README: all listed values are machine-learned estimates of what the stated method would give and should not be cited as calculations or measurements. Some random noise has been added.

System: a single Sc adatom next to an adsorbed Na atom in 1L-WSe2; functional: surrogate HSE06; neutral-pair binding energy (positive when the pair is more stable than its separate neutral parts): 1.4 eV.
[surrogate HSE06] The interstitial detachment energy (cost of moving the added interstitial far from the cluster, all species neutral) for a vacant site bordered by four N in substitutional positions in Ge with the Cu_i defect attached is about 1.5 eV.
At the surrogate HSE06 level, the neutral-pair binding energy for a pair of adjacent defects in 1L-MoSe2 comprising the Mo monovacancy and one Au atom in place of a host Mo atom is about 0.9 eV.
For interstitial Ag next to interstitial H in zinc-blende SiGe (F-43m, an ordered alloy), surrogate HSE06 gives the association energy (energy released on pairing) for neutral pair from neutral constituents as 0.8 eV.
